According to ML-r2SCAN with HSE06 band edges, a carbon monovacancy in NaCN (space group Pmmn, orthorhombic) (remark: further charges may be stable) has a (+/0) charge transition level above the VBM of 2.46 eV.

According to ML-r2SCAN+rVV10 with HSE06 band edges, Se on As's site in Sr4SbAsO (space group I4mm) (remark: further charges may be stable) has a (+/0) charge transition level above the VBM of 1.71 eV.

According to ML-DFT-HSE06, lanthanum at the calcium position in calcium titanium nitride Ca$_4$TiN$_4$ (space group P$\bar{1}$, triclinic) (remark: further charges may be stable) has a (+/0) charge transition level above the VBM of 2.37 eV.

According to ML-r2SCAN with HSE06 band edges, V on O's site in Ta3V7O25 (space group P4/n) (remark: further charges may be stable) has a (+/0) charge transition level above the VBM of 2.69 eV.

At the ML-r2SCAN with HSE06 band edges level, interstitial oxygen in strontium molybdenum oxide SrMoO$_4$ (space group I4$_1$/a, tetragonal) (remark: further charges may be stable) shows a (+/0) charge transition level above the VBM of 1.20 eV.

According to ML-r2SCAN with HSE06 band edges, interstitial H in Rb4ThMo4O16 (space group C2/c) (remark: further charges may be stable) has a (+/0) charge transition level above the VBM of 3.73 eV.

According to ML-r2SCAN with HSE06 band edges, interstitial indium in silver indium selenide AgInSe$_2$ (space group I$\bar{4}$2d, tetragonal) (remark: further charges may be stable) has a (+/0) charge transition level above the VBM of 0.91 eV.

At the ML-r2SCAN with HSE06 band edges level, fluorine at the oxygen position in rhombohedral NdAlO$_3$ (remark: further charges may be stable; 4f levels left out) shows a (+/0) charge transition level above the VBM of 5.61 eV.

According to ML-DD-RSH-CAM, magnesium at the lanthanum position in LaSiBO$_5$ stillwellite (space group P3$_1$, trigonal) (remark: further charges may be stable) has a (+/0) charge transition level above the VBM of 1.27 eV.

At the ML-r2SCAN with HSE06 band edges level, a silicon monovacancy in MnBe$_3$Si$_4$P$_8$ (space group I$\bar{4}$2d, tetragonal) (remark: further charges may be stable) shows a (+/0) charge transition level above the VBM of 0.58 eV.

According to ML-DFT-HSE06, niobium at the germanium position in Hg$_2$GeO$_4$ (space group Fddd, orthorhombic) (remark: further charges may be stable) has a (+/0) charge transition level above the VBM of 2.28 eV.

According to ML-r2SCAN with HSE06 band edges, Mg on Cu's site in Cu2HgSiS4 (space group Pmn21) (remark: further charges may be stable) has a (+/0) charge transition level above the VBM of 1.60 eV.

At the ML-r2SCAN with HSE06 band edges level, interstitial H in Y2Mo3O12 (space group Pba2) (remark: further charges may be stable) shows a (+/0) charge transition level above the VBM of 4.04 eV.

At the ML-DFT-HSE06 level, phosphorus at the silicon position in CaMgSi$_2$O$_6$ (space group C2/c, monoclinic) (remark: further charges may be stable) shows a (+/0) charge transition level above the VBM of 5.26 eV.

According to ML-DFT-HSE06, chlorine at the sulfur position in calcium sulfide CaS (space group Fm$\bar{3}$m, cubic) (remark: further charges may be stable) has a (+/0) charge transition level above the VBM of 3.41 eV.

At the ML-r2SCAN with HSE06 band edges level, zirconium at the yttrium position in YOF (space group P4/nmm, tetragonal) (remark: further charges may be stable) shows a (+/0) charge transition level above the VBM of 5.14 eV.

According to ML-DFT-HSE06, Cr on Cd's site in Cd2SeS (space group P3m1) (remark: further charges may be stable) has a (+/0) charge transition level above the VBM of 0.58 eV.

At the ML-DFT-HSE06 level, selenium at the arsenic position in Co$_4$Sb$_9$As$_3$ (space group R$\bar{3}$, rhombohedral) (remark: further charges may be stable) shows a (+/0) charge transition level above the VBM of 0.51 eV.

According to ML-r2SCAN with HSE06 band edges, fluorine at the oxygen position in calcium aluminum hafnium oxide Ca$_2$Al$_2$Hf$_2$O$_9$ (space group Pbcn, orthorhombic) (remark: further charges may be stable) has a (+/0) charge transition level above the VBM of 5.70 eV.

At the ML-DFT-HSE06 level, an oxygen monovacancy in Ra$_4$As$_2$O (space group I4/mmm, tetragonal) (remark: further charges may be stable) shows a (+/0) charge transition level above the VBM of 1.23 eV.

At the ML-r2SCAN with HSE06 band edges level, a potassium-on-tantalum antisite defect in potassium tantalum niobium oxide K$_2$TaNbO$_6$ (space group Cm, monoclinic) (remark: further charges may be stable) shows a (+/0) charge transition level above the VBM of 1.15 eV.

At the ML-DFT-HSE06 level, magnesium at the copper position in bismuth copper oxide BiCuO$_2$ (space group P2$_1$/m, monoclinic) (remark: further charges may be stable) shows a (+/0) charge transition level above the VBM of 1.82 eV.

According to ML-r2SCAN with HSE06 band edges, interstitial oxygen in ScGaTeO$_6$ (space group P4$_2$nm, tetragonal) (remark: further charges may be stable) has a (+/0) charge transition level above the VBM of 1.12 eV.

According to ML-r2SCAN+rVV10 with HSE06 band edges, Sr on Ag's site in AgInTeSe (space group I212121) (remark: further charges may be stable) has a (+/0) charge transition level above the VBM of 0.91 eV.